Estimates, from a fitted model

# ML-estimated thermal conductivity [W/(m K)]; ML-estimated Young's modulus [GPa]; ML-estimated Debye temperature Θ_D [K]
Be0.2Cd0.8Te (F-43m, No. 216): 1.89, 44.6, 175
TbAgS2: 0.98, 66, 235
XeO2: 3.39, 29.0, 180
LiBe4SbO7: 4.80, 235, 755
KAg5Te3: 0.210, 29.5, 137
In2Si3Ni3O12: 4.71, 206, 578
TbSnI7: 0.50, 16.1, 107
Tl2S3 (Ia-3, No. 206): 0.74, 25.3, 137
Sr2Sb2Mo3O2: 3.44, 125, 268
As4Cu3Ni3: 15.9, 104, 282
Mo0.92La0.08S2: 16.9, 95, 318
Ba3La2Nb6Ge3O27: 1.28, 132, 399
BaIn2GeS6: 0.82, 50, 237
Ba3V2ZnO9: 1.90, 112, 355
Nb4GeSe4: 1.79, 121, 289
LiYb0.34Lu0.66F4: 2.92, 103, 370
Sr2EuBi2Se4F4: 0.98, 63, 215
As2W3F15O15: 1.14, 25.9, 207
GaClO: 6.4, 53, 280
Mg4HgMo6O17: 4.36, 190, 483
SrCu2S2 (I4/mmm, No. 139): 1.44, 83, 296
CeS0.3Se0.7: 5.6, 97, 255
NaYZn3Te2Se3: 1.00, 48.4, 210
NaGd(WO4)2: 2.93, 99, 326